crystal & symmetry & method & estimated energy band gap [eV] \\
\hline
Be12 C5 Mg1 N2 & I-4m2 & ML-HSE06 & 2.35 \\